About these data: all values are estimated by a machine-learned model of the named method and are neither calculated nor measured. Some random noise has been added.

The entry for the Pt(001)/Re-terminated rhenium diboride-type ReB2(0001) interface with 6.9e14 atoms/cm² of S (remark: not checked against measurements) records the surrogate r2SCAN interfacial work of separation (both surfaces relaxed, impurity retained by the one that binds it more strongly) as about 1.17 J m⁻².
When Bi on Si(001) with substitutional In on the Si site at the interface (remark: an idealized interface) is treated with surrogate r2SCAN, the interface segregation energy (lowest-energy interface site minus semiconductor bulk site) is -1.2 eV.
The value we adopt for the surrogate r2SCAN interfacial work of separation of the W(110)/SiO2(111) (α-cristobalite type) stack with 2.9e14 P atoms per square centimetre between the layers (remark: not checked against measurements) is about 0.08 J m⁻².
The value we adopt for the surrogate HSE06 binding energy of the complex for neutral defects (> 0 is attractive) of the S-Al pair (S_{O}–Alᵢ) in monoclinic ZrO₂ is 0.05 eV.
In the surrogate r2SCAN description of Ga substituting for Si at an interface site in the ScZn/Si(001) stack (remark: an idealized interface), the segregation energy (minimum dopant energy over interface sites minus its energy within the semiconductor) is about -1.1 eV.
For an extra Zn atom between lattice sites bound to the GeV cluster in diamond cubic Si (Fd-3m) (remark: all defects neutral), the binding energy of the added interstitial at the surrogate HSE06 level of theory is 5.24 eV.
Q: What is the surrogate HSE06 binding energy (positive if they attract) (between neutral defects) for the Ti–Hf complex (Ti_Si–Hf_Si) in diamond cubic elemental silicon (Fd3̄m, #227)? A: 2.1 eV.
Next is interstitial Ti held at a vacancy with four S on neighbouring lattice sites in diamond cubic silicon (Fd-3m), where surrogate HSE06 puts the trap binding energy (last interstitial only, all species neutral, positive if trapped) at 0.71 eV.
Surrogate HSE06 binding energy Eb (neutral defects, positive = bound) for O-site Bi complexed with O-site Se in B4 zinc(II) oxide: 0.2 eV.
Here the relaxed work of separation (impurity left on the energetically preferred surface) for TiN(001) on Al-terminated 211 MAX-type Ti2AlC(0001) with O at 12.4 atoms per nm² trapped beneath the film (remark: not checked against measurements) is given by surrogate r2SCAN as about 0.4 J m⁻².
